Q: What does ML-r2SCAN+rVV10 give for a neutral Cl vacancy in Ba4PS2Cl in Cmmm (Cl-rich)?
A: The defect formation enthalpy ΔHf is 4.81 eV.

Task: estimate the ML-DFT (r2SCAN) result for a neutral scandium vacancy (V_Sc) in orthorhombic TaScPt in Pmmn (at the Sc-rich extreme).
Answer: defect formation enthalpy ΔHf 2.99 eV

Task: estimate the ML-r2SCAN+U result for a neutral O vacancy in Sr2SmFe2O7 in I4/mmm (O-rich).
Answer: defect formation enthalpy ΔHf 1.61 eV

Task: estimate the ML-DFT (r2SCAN) result for a neutral germanium vacancy (V_Ge) in monoclinic Mg2SnGeN4 in Pc (at the Ge-rich extreme).
Answer: defect formation enthalpy ΔHf 7.13 eV

Task: estimate the ML-DFT (r2SCAN) result for a neutral Au vacancy in Ti2RhAu6 in C2/m (Au-rich).
Answer: defect formation enthalpy ΔHf 0.82 eV

Task: estimate the ML-DFT (r2SCAN) result for a neutral K vacancy in KSi in P-43n (K-rich).
Answer: defect formation enthalpy ΔHf 1.47 eV

Q: What does ML-DFT (r2SCAN) give for a neutral Hf vacancy in Hf2UV4Si6W2 in I4/m (Hf-rich)?
A: The defect formation enthalpy ΔHf is 3.98 eV.

Task: estimate the ML-DFT (r2SCAN) result for a neutral europium vacancy (V_Eu) in tetragonal EuIrIn4 in I-4 (at the Eu-rich extreme).
Answer: defect formation enthalpy ΔHf 2.66 eV

Q: What does ML-DFT (r2SCAN) give for a neutral Pt vacancy in Hf2Pt2AlAs in I-42d (Pt-rich)?
A: The defect formation enthalpy ΔHf is 3.85 eV.

Q: What does ML-r2SCAN+rVV10 give for a neutral selenium vacancy (V_Se) in monoclinic Y4Lu3Bi3Se15 in C2 (at the Se-rich extreme)?
A: The defect formation enthalpy ΔHf is 2.72 eV.

Task: estimate the ML-r2SCAN+rVV10 result for a neutral Te vacancy in Y2GaTe in Fmmm (Te-rich).
Answer: defect formation enthalpy ΔHf 4.35 eV

Q: What does ML-DFT (r2SCAN) give for a neutral lanthanum vacancy (V_La) in cubic La4P3 in I-43d (at the La-rich extreme)?
A: The defect formation enthalpy ΔHf is 1.83 eV.

Q: What does ML-r2SCAN+rVV10 give for a neutral sulfur vacancy (V_S) in rhombohedral CdLa4Sb4S in R3m (at the S-rich extreme)?
A: The defect formation enthalpy ΔHf is 4.97 eV.

Task: estimate the ML-DFT (r2SCAN) result for a neutral N vacancy in LiAc(CN2)2 in P21/m (N-rich).
Answer: defect formation enthalpy ΔHf 3.31 eV

Q: What does ML-DFT (r2SCAN) give for a neutral N vacancy in Zn2Ge5N8 in P21/m (N-rich)?
A: The defect formation enthalpy ΔHf is 2.01 eV.

Q: What does ML-r2SCAN+rVV10 give for a neutral fluorine vacancy (V_F) in monoclinic Bi2ClF5 in P2_1/m (at the F-rich extreme)?
A: The defect formation enthalpy ΔHf is 4.77 eV.

Task: estimate the ML-r2SCAN+rVV10 result for a neutral lanthanum vacancy (V_La) in orthorhombic Ba2LaAlSe5 in Cmc2_1 (at the La-rich extreme).
Answer: defect formation enthalpy ΔHf 8.49 eV

Task: estimate the ML-DFT (r2SCAN) result for a neutral carbon vacancy (V_C) in hexagonal Dy2Ga2C in P6_3/mmc (at the C-rich extreme).
Answer: defect formation enthalpy ΔHf 1.10 eV

Task: estimate the ML-DFT (r2SCAN) result for a neutral lattice vacancy (V_Si) in orthorhombic silicon (Si) in Cmcm (at the Si-rich extreme).
Answer: defect formation enthalpy ΔHf 3.42 eV

Task: estimate the ML-DFT (r2SCAN) result for a neutral Bi vacancy in Ag7Bi8Sb3Se6S14 in P212121 (Bi-rich).
Answer: defect formation enthalpy ΔHf 1.81 eV

Q: What does ML-r2SCAN+rVV10 give for a neutral Se vacancy in ZnSiSe3 in I-42d (Se-rich)?
A: The defect formation enthalpy ΔHf is 2.51 eV.

Task: estimate the ML-DFT (r2SCAN) result for a neutral Pd vacancy in Ba2Cu3Pd2Pt4Au4 in Cmmm (Pd-rich).
Answer: defect formation enthalpy ΔHf 0.95 eV

Q: What does ML-DFT (r2SCAN) give for a neutral nitrogen vacancy (Vac_N) in rhombohedral Hf4VAl2CN2 in R3m (at the N-rich extreme)?
A: The defect formation enthalpy ΔHf is 3.99 eV.

Q: What does ML-DFT (r2SCAN) give for a neutral nitrogen vacancy (V_N) in tetragonal LaNiHfN in P4/nmm (at the N-rich extreme)?
A: The defect formation enthalpy ΔHf is 3.90 eV.

Q: What does ML-DFT (r2SCAN) give for a neutral indium vacancy (V_In) in hexagonal Y3PtIn3Sn2 in P-62m (at the In-rich extreme)?
A: The defect formation enthalpy ΔHf is 0.38 eV.

Task: estimate the ML-DFT (r2SCAN) result for a neutral Ag vacancy in AgCd2GaSe4 in Pmn21 (Ag-rich).
Answer: defect formation enthalpy ΔHf 0.99 eV

Task: estimate the ML-DFT (r2SCAN) result for a neutral oxygen vacancy (V_O) in hexagonal Ba4Ta2O9 in P6_3/m (at the O-rich extreme).
Answer: defect formation enthalpy ΔHf 6.15 eV

Task: estimate the ML-r2SCAN+U result for a neutral W vacancy in Ca5W3O20 in P1 (W-rich).
Answer: defect formation enthalpy ΔHf 11.40 eV

Q: What does ML-DFT (r2SCAN) give for a neutral silicon vacancy (V_Si) in orthorhombic LaSi2P6 in Cmc2_1 (at the Si-rich extreme)?
A: The defect formation enthalpy ΔHf is 1.72 eV.

Task: estimate the ML-DFT (r2SCAN) result for a neutral Mn vacancy in Ti3MnTa3Si2 in P-62m (Mn-rich).
Answer: defect formation enthalpy ΔHf 2.06 eV

Task: estimate the ML-DFT (r2SCAN) result for a neutral lanthanum vacancy (V_La) in cubic La12Co6Al in Im-3 (at the La-rich extreme).
Answer: defect formation enthalpy ΔHf 1.43 eV

Q: What does ML-DFT (r2SCAN) give for a neutral N vacancy in Sr3AlN3 in P63/m (N-rich)?
A: The defect formation enthalpy ΔHf is 1.92 eV.